Surrogate-model predictions for possibly hypothetical materials.

Calculations on F on S's site in AlPS4 (P-42c) with ML-DD-RSH-CAM (remark: further charges may be stable) yield an acceptor ionization energy (0/-1) of 2.47 eV.
With ML-r²SCAN, we obtain for a neutral S monovacancy in TlVPS5 (C2/m) (S-rich growth conditions) an E_form of 0.81 eV.
With ML-r²SCAN, we obtain for the (101) face of La4Li6MnTe10 (P-1) (from the bulk band edges) an E_vac − E_VBM of 4.93 eV.
Calculations on Si on B's site in YB3O6 (Ibam) with ML-r2SCAN with HSE06 band edges (remark: further charges may be stable) yield an acceptor ionization energy (0/-1) of 4.74 eV.
Calculations on Pb31VSe32 (Pm-3m) with ML-r2SCAN+rVV10 yield a G of 30.4 GPa.
With ML-r2SCAN+U, we obtain for CaY6Mn5O18 (P2_1) an electron effective mass of 1.79 m_e.
With ML-r2SCAN+rVV10 with HSE06 band edges, we obtain for P6_3/mmc Ti3SiC2(0001) deposited on Pca2_1 HfO2(110) (remark: this method failed a lab check) an electron Schottky barrier of 1.18 eV.
With ML-r²SCAN, we obtain for Ba6Ra2SrHg3O12 (Cc) an ε_∞ of 4.05.